Q: What does ML-r²SCAN give for ZrAl5Te2 [Immm, No. 71]?
A: The Drude plasma frequency is 4.22 eV.

Task: estimate the ML-r²SCAN result for Y6Zn2C [Fm-3m, No. 225].
Answer: Drude plasma frequency 1.97 eV

Q: What does ML-r²SCAN give for Al32Ni21Pd4Pt3 [R-3]?
A: The Drude plasma frequency is 4.57 eV.

Task: estimate the ML-r²SCAN result for TiNbMnFe [P4mm, No. 99].
Answer: Drude plasma frequency 3.65 eV

Task: estimate the ML-r2SCAN, from the Fermi surface result for Ho2Au7 [R-3m, No. 166].
Answer: mean plasma frequency 4.05 eV

Task: estimate the ML-r²SCAN result for NbV8Mo3 [P2_13, No. 198].
Answer: Drude plasma frequency 3.17 eV

Q: What does ML-r²SCAN give for Hf3Ti3As6Pd2Rh4 [Pm, No. 6]?
A: The Drude plasma frequency is 1.76 eV.

Q: What does ML-r²SCAN give for ScCo2Al [Fm-3m, No. 225]?
A: The Drude plasma frequency is 2.87 eV.

Q: What does ML-r²SCAN give for Ni9ZnSb2 [P4/mmm, No. 123]?
A: The Drude plasma frequency is 2.07 eV.

Task: estimate the ML-r²SCAN result for Hf2Ni2Cu2InAl [P-4m2, No. 115].
Answer: Drude plasma frequency 3.81 eV

Task: estimate the ML-r²SCAN result for BaAg3 [P63/mmc].
Answer: Drude plasma frequency 4.22 eV

Q: What does ML-r²SCAN give for MgPdAuZn [Pmmm, No. 47]?
A: The Drude plasma frequency is 7.92 eV.

Task: estimate the ML-r2SCAN, from the Fermi surface result for Si3BiMo3Rh6 [Pmmm].
Answer: mean plasma frequency 3.94 eV

Q: What does ML-r2SCAN+rVV10 give for Cu7Sn8BiSb8 [R3c, No. 161]?
A: The Drude plasma frequency is 3.40 eV.

Q: What does ML-r²SCAN give for Li2Mg5Zn5 [Pmmm, No. 47]?
A: The Drude plasma frequency is 6.41 eV.

Task: estimate the ML-r²SCAN result for Ta4Ti4AgPd14N [P3m1].
Answer: Drude plasma frequency 2.46 eV